Task: estimate the ML-r²SCAN result for the (130) Th3GeN surface in Cmcm.
Answer: tensile surface stress averaged over directions 1.86 N/m

Task: estimate the ML-r2SCAN shifted to the HSE06 gap result for Zn7Sb10 in Fdd2.
Answer: estimated onset above band gap 0.187 eV